Surrogate-model predictions for possibly hypothetical materials (not calculations):

ML-r²SCAN+U gives Au$_3$La$_3$O$_3$PbTl$_2$ (P1, triclinic) (at 300 K) a lattice thermal conductivity along [001] of 0.57 W/(m·K).
ML-r²SCAN+rVV10 gives K$_2$S$_5$Sn$_2$ (C2/c, monoclinic) (at 300 K) a lattice thermal conductivity along [001] of 0.93 W/(m·K).
ML-r²SCAN+U predicts that Cr$_8$Fe$_3$O$_{16}$Ra (P-4m2, tetragonal) (at 300 K) has a lattice thermal conductivity along [001] of 6.5 W/(m·K).
ML-r2SCAN meta-GGA gives ZnNaAsO<sub>4</sub> (Cmcm) (T/K = 300) a lattice thermal conductivity along [001] of 4.4 W/(m·K).